monolayer WS2 on Ir(100) / ML-r2SCAN+rVV10 with HSE06 band edges (remark: this method failed a lab check) / electron barrier 0.94 eV
W(110) [Im-3m] with a Ba3V2O8(01-12) [R-3m] overlayer / ML-r2SCAN+rVV10 (remark: this method failed a lab check) / work of separation 1.52 J/m²
Al3Au/amorphous Al2O3 interface / ML-DFT-r2SCAN (remark: a learned potential made the glass) / unrelaxed work of separation 1.76 J/m²
CoSn(AlO3)2 (R-3) / ML-r2SCAN+U / energy of formation -2.50 eV per atom
film of Zr(0001) on B-ended Mo2B(001) / ML-r2SCAN+rVV10 (remark: this method failed a lab check) / work of separation 4.74 J/m²
amorphous Si0.63Ta0.19Mg0.18O1.039N0.584 / an ML model of a learned potential / density 3.95 g/cm³
PrMoO4Br (P-1), (213) surface, from the bulk band edges / ML-DFT-HSE06 (remark: 4f levels left out) / ionization potential 7.66 eV
BiAlO3(11-20) [R3c] with a ThN(100) [Fm-3m] overlayer / ML-r2SCAN+rVV10 with HSE06 band edges (remark: this method failed a lab check) / electron barrier 0.57 eV